ML-r²SCAN+rVV10 predicts that amorphous Zr57Y28Hf15 oxynitride with 11% N (remark: a learned potential made the glass) has a density ρ of 6.03 g/cm^3.
ML-r²SCAN with HSE06 band edges gives a Se atom occupying an O lattice site in trigonal CsSb(PO₄)₂ (P-3, trigonal) (remark: further charges may be stable) an E(+/0) - E_VBM of 1.53 eV.
ML-r²SCAN+rVV10 predicts that a neutral Zn-site vacancy in orthorhombic Be₉Zn₃Sb₈ (Pnma, orthorhombic) (at the Zn-rich extreme) has a formation energy E_f of 0.03 eV.
ML-HSE06 hybrid DFT predicts that amorphous As–Sb–Se (35 at.% As, 32 at.% Sb and 33 at.% Se) (remark: a learned potential made the glass) has an estimated electronic gap not counting tail states of 1.55 eV.
ML-r2SCAN meta-GGA predicts that tetragonal YVMnSi₂ (I-4m2, tetragonal) has an ωp of 2.46 eV.
ML-r²SCAN+rVV10 gives orthorhombic ScGe₂(010) with a hexagonal Ti₂AlC(0001) overlayer (remark: this method failed a lab check) a work of separation W_sep of 4.94 J m⁻².
ML-r²SCAN+rVV10 predicts that the (0 0 1) surface of monoclinic CaCdSi₂P₄ (C2, monoclinic) has an ionisation energy of 4.74 eV.
ML-r²SCAN+rVV10 predicts that the MgGa₂O₄(001) (spinel type)/Au(111) interface (remark: this method failed a lab check) has a work of separation W_sep of 0.73 J m⁻².
ML-r2SCAN meta-GGA predicts that a neutral Te-site vacancy in tetragonal FeTe (P4/nmm, tetragonal) (at the Te-rich extreme) has a formation energy E_f of 2.76 eV.
ML-r2SCAN meta-GGA predicts that triclinic AgC₆F₅ (P-1, triclinic) has an effective mass of electrons of 1.87 m₀.
ML-r²SCAN on a learned potential's paths gives Co vacancy hopping in rhombohedral Al₃Fe₅Co₅Si₃ (R3m, rhombohedral) (path: the easiest) a migration energy of 1.85 eV.
ML-r²SCAN with hybrid band edges predicts that amorphous Hf₀.₇Ge₀.₃O₁.₄₅N₀.₃₆ on a Ga₂AsSb substrate (remark: a learned potential made the glass; this method failed a lab check) has a band offset CBM(Hf₀.₇Ge₀.₃O₁.₄₅N₀.₃₆) − CBM(Ga₂AsSb) of 2.00 eV.
ML-r²SCAN, quasi-harmonic to first order gives cubic Al₃In₈Rh₁₅ (Pm-3m, cubic) a mean linear thermal expansion coefficient at room temperature from r2SCAN of 10.2 ×10⁻⁶ K⁻¹.
ML-r²SCAN+rVV10 gives amorphous lanthanum tungsten oxide (W/(La+W) = 0.46) (remark: a learned potential made the glass) a density ρ of 6.37 g/cm^3.
ML-r²SCAN+rVV10 predicts that cubic BaO(100) with an orthorhombic InOF(101) overlayer (remark: this method failed a lab check) has a work of separation W_sep of 0.78 J m⁻².
ML-r2SCAN meta-GGA predicts that orthorhombic AlIrSe₃ (Pnma, orthorhombic) (remark: without LO-TO splitting) has a top zone-centre optical mode of 394 cm^-1.
ML-r2SCAN meta-GGA predicts that the (1 3 1) surface of orthorhombic ScCu₄Ga (Cmmm, orthorhombic) has an E_vac − EF of 4.26 eV.
ML-r2SCAN meta-GGA gives tetragonal TiNb₂Au (P4/nmm, tetragonal) a bulk resistivity at room temperature of 41.4 μΩ-cm.
ML-HSE06 hybrid DFT gives cubic Cs₂PdH₆ (Fm-3m, cubic) an estimated energy band gap of 4.49 eV.
ML-r2SCAN meta-GGA gives the (11-22) surface of hexagonal Fe₄CAs₃ (P6₃/mmc, hexagonal) an E_vac − EF of 4.77 eV.
ML-r²SCAN+rVV10 gives the (0 0 1) surface of orthorhombic Tc₂P (Pnma, orthorhombic) an E_vac − EF of 4.70 eV.
ML-r2SCAN meta-GGA predicts that monoclinic In₄Pt₄Si₃ (C2/c, monoclinic) has an ωp of 3.99 eV.
ML-r2SCAN meta-GGA gives rhombohedral Li₂Ca₂MgSn₂Se₆ (R3m, rhombohedral) an electronic dielectric permittivity εel (r2SCAN meta-GGA) of 8.3.
ML-r²SCAN+U predicts that orthorhombic Li₅Zn₅Sb₃As₂O₂₀ (Pnma, orthorhombic) has a B0 of 122 GPa.